Wherever a method is named below, the value is a machine-learned estimate of what it would give, not a calculation or measurement. Some random noise has been added.

The surrogate r²SCAN data give the work of adhesion (energy per area to part the interface into relaxed surfaces, leaving the impurity where the energy is lower) for Sn(100) in contact with TiN(001) (rock salt structure) across an interface containing 2.2 atoms/nm² of O (remark: not checked against measurements) as 0.32 J/m².
With the surrogate r²SCAN functional, the best-site segregation energy for the F_i defect at the plane of contact between Pd3P and SiGe(001) (remark: an idealized interface) works out to -0.8 eV.
The surrogate r²SCAN data give the film-substrate work of separation (including relaxation, with the impurity remaining on the surface where it is more stable) for the Ti(0001)/TiB(210) (FeB structure) boundary decorated with 7.7 atoms/nm² of C (remark: not checked against measurements) as 4.01 J/m².
According to surrogate HSE, the pairing energy (> 0 is attractive) for neutral pair from neutral constituents for a vacancy–Au defect pair (Vac_O–Au_i) in cubic In2O3 equals about 3.1 eV.
Evaluating the binding energy Eb for neutral defects (isolated defects minus complex) for the Pd_i–Hf_i center in α-SnO (P4/nmm, No. 129) with surrogate HSE gives 1.3 eV.
At the surrogate r²SCAN level, the segregation energy (best interface site versus semiconductor bulk, negative values favour pile-up) for the Ta_i defect at the interface of Si(001) with an overlayer of Ni2In3 (relaxed from COD 1538148) (remark: an idealized interface) is -1.9 eV.
What does surrogate r2SCAN+rVV10 give for the work of adhesion (energy per area to part the interface into relaxed surfaces, leaving the impurity where the energy is lower) of the Be(0001)/MgF2(101) (rutile structure) interface after the addition of an amount of Mg equivalent to 1/2 ML (remark: this method failed a lab check: a work of adhesion's change between two substrates)? about 0.6 J/m².
